Nb4ZrMo2N (Pmmm) by ML-r2SCAN -> rigidity modulus 76 GPa
Ca4CoSr (F-43m) by ML-PBEsol -> rigidity modulus 10.1 GPa
CaICl (P4/nmm) by ML-r2SCAN+rVV10 -> rigidity modulus 11.5 GPa
Ti10HgSnSb4 (I422) by ML-r2SCAN -> rigidity modulus 64 GPa